Rough figures, taken from calculations and perturbed at random.

Method: approximate DFT-HSE06; property: metastable transition level ε(3+/2+) measured from the VBM; structure: an oxygen vacancy neighboring nitrogen substituting for oxygen in hexagonal La₂O₃ (remark: a level of N_O–v_O may be missing); value: 2.00 eV.
The short answer is that the approximate DFT-HSE06 pair binding energy (> 0 is attractive) for p-type limit, EF = Ev for oxygen in an interstitial position neighboring a silicon vacancy in 4H-SiC (P6₃mc) (remark: v_Si–O_i can rearrange into a lower defect; v_Si can rearrange into a lower defect) is about 3.36 eV.
What does approximate r2SCAN with HSE06 band edges give for the n-SBH of Si(110) with a Ni₂Si overlayer, with P segregation (remark: this method failed its lab check)? 0.2 eV.
What does approximate PBE0 give for the pair binding energy (> 0 is attractive) for (Ti_{Al}–Hᵢ)′′ from Ti_{Al}′ + Hᵢ′ of hydrogen in an interstitial position neighboring titanium substituting for aluminum in corundum (Al₂O₃)? 1.02 eV.
Modelling La0.5Y0.5LuO3/SrHfO3 on BaSnO3(001) (remark: this method failed a lab check: barrier for electrons) with approximate dielectric-dependent hybrid + spin-orbit coupling, one finds that the conduction-band edge of SrHfO₃ above that of La₀.₅Y₀.₅LuO₃ is -0.98 eV.
Our approximate r2SCAN+rVV10 with HSE06 band edges estimate of the conduction-band edge of BiOCl above that of PtTe₂ for a BiOCl/PtTe₂ van der Waals heterostructure (remark: unreliable, as it has next to no gap) is -0.4 eV.
With the approximate DFT-r2SCAN functional, the per-defect segregation energy for a Σ9(221) grain boundary in Co with S in hole 1 works out to -0.5 eV.
Note on amorphous Sc0.5Si0.5O1.07N0.46 on AlGaAs2 (remark: a learned potential made the glass; this method failed its lab check): valence-band offset ΔEv (barrier for holes) with approximate r2SCAN with hybrid band edges is 2.0 eV.
Evaluating the pair binding energy (> 0 is attractive) for neutral defects for zirconium substituting for aluminum neighboring chlorine substituting for oxygen in alpha-Al₂O₃ (R3̄c) with approximate DFT-HSE06 gives 2.34 eV.
In this work, the E_seg relative to the bulk for Ga substituting for Si in atomic plane 3 of the interface between amorphous Ti₀.₃₃(Si,Ge)0.67 and Si₀.₅Ge₀.₅ (site 2, coordinated by 1 Ge and 3 Si, sample 4) at the approximate HSE06 (VASP, unrelaxed, k points: 2) level is about -1.0 eV.
Within approximate r2SCAN+rVV10, the work of separation (WoS) for trigonal SrMg₂Sb₂(101̄1) on monoclinic ZrSe₃(001) comes to 0.3 J/m2.
If you need the solute energy within Al₀.₂₅Ga₀.₇₅N referenced to that within GaN for Zn_Al or Zn_Ga at the Al₀.₂₅Ga₀.₇₅N/GaN(0001) interface (2.85×10¹⁴ atoms/cm²), approximate DFT-HSE06 gives about -0.01 eV.
